Properties predicted by machine learning

Q: What does ML-DFT (r2SCAN) give for the (130) face of NiUSi$_2$ (space group Cmcm, no. 63)?
A: The work function is 3.87 eV.

Q: What does ML-hybrid DFT (HSE06) give for the (001) surface of BaCa2ZnO4 (space group Cmcm) (from the bulk band edges)?
A: The ionization potential is 5.22 eV.

Q: What does ML-DFT (r2SCAN) give for the (01-12) face of V$_2$PdLi$_2$ (space group P-3m1, no. 164)?
A: The work function is 3.27 eV.

Q: What does ML-r2SCAN with HSE06 band edges give for interstitial H (H$_{i}$) in anosovite-type Ta$_3$N$_5$ (defect formation energy minimized over growth conditions) (remark: further charges may be stable)?
A: The formation energy with Fermi level in mid gap is 0.25 eV.

Q: What does ML-DFT (r2SCAN) give for TiCdN$_2$ (space group I-42d, no. 122)?
A: The mean linear thermal expansion at 300 K is 3.4 ppm/K.

Q: What does ML-DFT (r2SCAN) give for the Au_Sn–Sn_Au double antisite in SnAu (space group P6$_3$/mmc, no. 194) (charge: 0)?
A: The energy to exchange two nearby atoms is 1.26 eV.

Q: What does ML-r2SCAN+D3 give for amorphous Ge$_7$Si$_{10}$Se$_{83}$ (at.%) (remark: a learned potential made the glass)?
A: The formation energy is -0.12 eV/atom.

Q: What does ML-r2SCAN+rVV10 give for WSi$_2$(001) (molybdenum disilicide structure) with an Au(001) overlayer (remark: this method failed a lab check)?
A: The work of separation is 2.84 J/m².